Provenance: each value below was estimated by a machine-learned model emulating the named method, and none was calculated or measured. Some random noise has been added.

In the case of the tungsten–manganese complex (W_i–Mn_i) in zinc-blende Si0.5Ge0.5 (F-43m, alloy in an ordered configuration), the binding energy of the complex for neutral defects (positive means attraction) from ML-estimated HSE06 is about 0.8 eV.
With exchange and correlation described by ML-estimated HSE06, the binding energy for neutral defects (positive if bound) for the Au$_\text{Si}$–Ag$_\text{i}$ center in zinc-blende SiGe (compositionally ordered alloy) is about 1.5 eV.
ML-estimated HSE06 binding energy of the complex (positive means attraction) for neutral defects for Br substituting for Si adjacent to Fe substituting for Ge in zinc-blende SiGe (F-43m, No. 216, an ordered alloy): about 2.22 eV.
The entry for one zinc atom in an interstitial position attached to a dopant-vacancy complex of composition NV in diamond-cubic germanium (Fd-3m) records the ML-estimated HSE06 interstitial trapping energy (energy before capture minus energy after, neutral charge states throughout) as about 4.5 eV.
At the ML-estimated HSE06 level, the binding energy (positive if they attract) (between neutral defects) for the Sb–As complex (Sb_{Si}–As_{Si}) in zincblende SiGe (alloy with ordered site occupancy) is 0.4 eV.
The entry for Ru at a substitutional site next to Sr at a substitutional site in Ge records the ML-estimated HSE06 binding energy (positive if they attract) (between neutral defects) as 1.6 eV.
The ML-estimated HSE06 data give the binding energy (positive if they attract) (between neutral defects) for Be on Ge's site next to Re on Ge's site in diamond-cubic Ge (Fd-3m) as about 0.04 eV.
What does ML-estimated HSE06 give for the complex binding energy (neutral defects, positive = bound) of the B-C pair (B_i–C_i) in zinc-blende SiGe (F-43m, cubic, ordered arrangement of the alloy atoms)? about 3.0 eV.
For reference, the ML-estimated HSE06 binding energy of the complex for neutral pair from neutral constituents (isolated defects minus complex) for the palladium interstitial next to a substitutional tungsten impurity at the germanium site in zinc blende Si₀.₅Ge₀.₅ (F-43m, chemically ordered alloy) is 1.3 eV.
According to ML-estimated HSE06, the E<sub>b</sub> (neutral defects, energy cost of separating the pair) for the cadmium–tantalum complex (CdGe–TaSi) in zinc-blende Si<sub>0.5</sub>Ge<sub>0.5</sub> (ordered arrangement of the alloy atoms) equals 1.3 eV.
Turning to the defect in germanium (Ge) made by adding an interstitial hydrogen atom to the Si4V cluster, the ML-estimated HSE06 capture energy (drop in energy on adding one neutral interstitial to the neutral cluster) amounts to 1.5 eV.
ML-estimated HSE06 | an interstitial cobalt atom added to a monovacancy with one Sn substituted in its first shell in Si | interstitial trapping energy (energy before capture minus energy after, neutral charge states throughout) | 3.12 eV
With the ML-estimated HSE06 functional, the E_bind (neutral pair from neutral constituents, positive if bound) for a defect pair of substitutional silicon and substitutional gallium in germanium works out to -0.1 eV.
Entry for a calcium substitutional on germanium paired with an oxygen substitutional on germanium in zincblende Si₀.₅Ge₀.₅ (chemically ordered alloy): ML-estimated HSE06 complex binding energy for neutral pair from neutral constituents (positive means attraction) = about 3.04 eV.
The trapping energy (energy released when the neutral cluster binds one more neutral interstitial) obtained with ML-estimated HSE06 for the defect in Ge made by adding interstitial chlorine to a vacancy whose nearest neighbours include two Sb is about 2.6 eV.
The pairing energy (neutral defects, positive means attraction) obtained with ML-estimated HSE06 for Ni on Ge's site next to interstitial Zn in zinc-blende SiGe (F-43m, an ordered alloy) is 1.9 eV.
